Properties predicted by machine learning for known or invented materials (not calculations)

Q: What does an ML model of a dielectric-dependent hybrid + SOC give for Sr0.5Ca0.5Zr0.75Sn0.25O3/La0.5Bi0.5InO3 on SrZr0.75Ge0.25O3(001) (remark: this method failed a lab check)?
A: The valence-band edge of Sr0.5Ca0.5Zr0.75Sn0.25O3 above that of La0.5Bi0.5InO3 is -1.3 eV.

Q: What does an ML model of a dielectric-dependent hybrid + SOC give for AgTaO3/BaSn0.5Ge0.5O3 on Ba0.5Pb0.5TiO3(001) (remark: this method failed a lab check)?
A: The valence-band edge of AgTaO3 above that of BaSn0.5Ge0.5O3 is 0.6 eV.